Estimates from a network trained on simulations for possibly hypothetical materials (not first-principles results)

Task: estimate the ML-r2SCAN+rVV10 result for Im-3m Cr(110) on Fm-3m AgCl(100) (remark: this method failed a lab check).
Answer: work of separation per unit area 2.04 J m⁻²

Q: What does ML-HSE06 give for K3MnBrF6 (P4/mbm)?
A: The ε∞ is 2.32.

Q: What does ML-HSE06 give for LaBaLiSO6 (P31c, no. 159)?
A: The predicted E_gap is 5.46 eV.

Task: estimate the ML-r²SCAN result for InCu2Sm2 (P4/mbm, no. 127).
Answer: modulus of rigidity (G) 29.3 GPa

Task: estimate the ML-r²SCAN result for KAu(SeO4)2 (Imma) (at 300 K).
Answer: lattice contribution to thermal conductivity in the isotopically pure limit 1.22 W/mK

Task: estimate the ML-r2SCAN+rVV10 result for Pd(001) on top of TiSi2(111) (C49 structure) (remark: this method failed a lab check).
Answer: interface separation energy 4.33 J m⁻²

Task: estimate the ML-r²SCAN result for the (107) surface plane of Mg4Te3 (I4/mmm, no. 139).
Answer: surface energy σ 0.28 J m⁻²

Task: estimate the ML model of a dielectric-dependent hybrid + spin-orbit coupling result for a Ba0.5Pb0.5HfO3/BiScO3 heterostructure on a (001) LaAl0.75Lu0.25O3 substrate (remark: this method failed a lab check).
Answer: band offset VBM(first layer) − VBM(second layer) -0.28 eV

Task: estimate the ML-r²SCAN result for the Y5Ge3/BAs(110) metal-semiconductor junction.
Answer: interface energy E_int -0.46 J m⁻²

Task: estimate the ML-r2SCAN with HSE06's shift result for a-S24Te58W18 (remark: a learned potential made the glass; this method failed a lab check).
Answer: predicted Eg (Tauc) 0.92 eV

Q: What does ML-r²SCAN give for SnP4O11 (C2, no. 5) (temperature: 300)?
A: The average LTC at 300 K excluding isotope scattering, from r2SCAN Boltzmann transport calculations is 1.02 W/mK.

Task: estimate the ML-r2SCAN+rVV10 result for Sr6PIr21N7 (C2/m, no. 12).
Answer: modulus of rigidity (G) 102 GPa